{"compound": "Cs6Te2S", "space_group": "I4/mmm", "method": "ML-r2SCAN+SOC", "conduction spin splitting coefficient α [eV Å]": 0.000}
{"compound": "C6H6N4Ni", "space_group": "Pbcn", "method": "ML-r2SCAN+SOC", "conduction spin splitting coefficient α [eV Å]": 0.000}
{"compound": "Ge7H10B2O5", "space_group": "P-1", "method": "ML-r2SCAN+SOC", "conduction spin splitting coefficient α [eV Å]": 0.000}
{"compound": "K6H2AsP", "space_group": "P2_1/c", "method": "ML-r2SCAN+SOC", "conduction spin splitting coefficient α [eV Å]": 0.000}
{"compound": "Sr6Ca3Sn2GeS12", "space_group": "P312", "method": "ML-r2SCAN+SOC", "conduction spin splitting coefficient α [eV Å]": 0.116}
{"compound": "C7H13BrN2O", "space_group": "P-1", "method": "ML-r2SCAN+SOC", "conduction spin splitting coefficient α [eV Å]": 0.000}
{"compound": "CeSbO2I", "space_group": "Cmcm", "method": "ML-r2SCAN+SOC", "conduction spin splitting coefficient α [eV Å]": 0.000}
{"compound": "Ba6RhP2Cl3", "space_group": "C2/m", "method": "ML-r2SCAN+SOC", "conduction spin splitting coefficient α [eV Å]": 0.000}
{"compound": "Rb2LiVSe4", "space_group": "I-42m", "method": "ML-r2SCAN+SOC", "conduction spin splitting coefficient α [eV Å]": 0.064}
{"compound": "Bi24V2O41", "space_group": "C2", "method": "ML-r2SCAN+SOC", "conduction spin splitting coefficient α [eV Å]": 0.326}
{"compound": "K2SrRaSb2", "space_group": "Pmc2_1", "method": "ML-r2SCAN+SOC", "conduction spin splitting coefficient α [eV Å]": 0.104}
{"compound": "Rb2LaNpO6", "space_group": "Fm-3m", "method": "ML-r2SCAN+SOC", "conduction spin splitting coefficient α [eV Å]": 0.000}
{"compound": "BaCa5ZnS7", "space_group": "Cmcm", "method": "ML-r2SCAN+SOC", "conduction spin splitting coefficient α [eV Å]": 0.000}
{"compound": "Sr7H14Pb7N10O6", "space_group": "I4/m", "method": "ML-r2SCAN+SOC", "conduction spin splitting coefficient α [eV Å]": 0.000}
{"compound": "(NH4)4(HMoOF3)(HMoSeO5F3)(SeO4)", "space_group": "P1", "method": "ML-r2SCAN+SOC", "conduction spin splitting coefficient α [eV Å]": 0.076}
{"compound": "SrSn2S3", "space_group": "P-3m1", "method": "ML-r2SCAN+SOC", "conduction spin splitting coefficient α [eV Å]": 0.000}
{"compound": "YMg6ScN6", "space_group": "P-43m", "method": "ML-r2SCAN+SOC", "conduction spin splitting coefficient α [eV Å]": 0.017}
{"compound": "beryllium hydride", "space_group": "P6_3/mmc", "method": "ML-r2SCAN+SOC", "conduction spin splitting coefficient α [eV Å]": 0.000}
{"compound": "KHC5O4S2", "space_group": "P2_1/c", "method": "ML-r2SCAN+SOC", "conduction spin splitting coefficient α [eV Å]": 0.000}
{"compound": "Cs2MgThO4", "space_group": "P2/m", "method": "ML-r2SCAN+SOC", "conduction spin splitting coefficient α [eV Å]": 0.000}
{"compound": "Cs3La2PuS6", "space_group": "C2/m", "method": "ML-r2SCAN+SOC", "conduction spin splitting coefficient α [eV Å]": 0.000}
{"compound": "C10H9KF3N3O3S", "space_group": "P-1", "method": "ML-r2SCAN+SOC", "conduction spin splitting coefficient α [eV Å]": 0.000}
{"compound": "CaSn2S3", "space_group": "P-3m1", "method": "ML-r2SCAN+SOC", "conduction spin splitting coefficient α [eV Å]": 0.000}
{"compound": "Na2P2SO9", "space_group": "P-1", "method": "ML-r2SCAN+SOC", "conduction spin splitting coefficient α [eV Å]": 0.000}
{"compound": "Fr2PdCl4", "space_group": "P4/mmm", "method": "ML-r2SCAN+SOC", "conduction spin splitting coefficient α [eV Å]": 0.000}
{"compound": "Al2GeS4", "space_group": "P-42_1m", "method": "ML-r2SCAN+SOC", "conduction spin splitting coefficient α [eV Å]": 0.088}
{"compound": "C12H14LiN7O3", "space_group": "C2/c", "method": "ML-r2SCAN+SOC", "conduction spin splitting coefficient α [eV Å]": 0.000}
{"compound": "P14H14Cu2Br2N4", "space_group": "P2/c", "method": "ML-r2SCAN+SOC", "conduction spin splitting coefficient α [eV Å]": 0.000}
{"compound": "Mg2TeO5", "space_group": "C2/c", "method": "ML-r2SCAN+SOC", "conduction spin splitting coefficient α [eV Å]": 0.000}
{"compound": "Cs2TeI4", "space_group": "I4/mmm", "method": "ML-r2SCAN+SOC", "conduction spin splitting coefficient α [eV Å]": 0.000}
{"compound": "Cs3InSb2", "space_group": "Ibam", "method": "ML-r2SCAN+SOC", "conduction spin splitting coefficient α [eV Å]": 0.000}
{"compound": "Ba2SrZr6O12N2", "space_group": "P-3", "method": "ML-r2SCAN+SOC", "conduction spin splitting coefficient α [eV Å]": 0.000}